Machine-learning estimates, not calculations

Pm-3m Ni3Si(110) on Fd-3m Ge(110) by ML-r²SCAN+rVV10 (remark: this method failed a lab check: work of separation) → work of interfacial separation 3.59 J/m²
Mo (110) [Im-3m]/NdTe (100) [Fm-3m] interface by ML-r²SCAN+rVV10 → work of interfacial separation 2.22 J/m²
P-6m2 InSe(0001) on P-3m1 La2O3(0001) by ML-r²SCAN+rVV10 → work of interfacial separation 0.38 J/m²
RbErS2 (10-14) [R-3m]/AlGaAs2 (100) [P-4m2] [zincblende (110)] interface by ML-r²SCAN+rVV10 → work of interfacial separation 0.7 J/m²